ML-r²SCAN predicts that Mo2C [Fd-3m] has an average linear thermal expansion coefficient at 300 K of 5.0 ×10⁻⁶ K⁻¹.
ML-r2SCAN+rVV10 predicts that SiTeH2 [#2] has a hole effective mass mh* of 1.06 mₑ.
ML-RPBE predicts that the (10-1) surface of K3Ru6SBr17 [C2/c] has an E_ads(H) from RPBE of 0.16 eV.
ML-r2SCAN+rVV10 predicts that MgTeS4 [#10] has an estimated bandgap of 0.19 eV.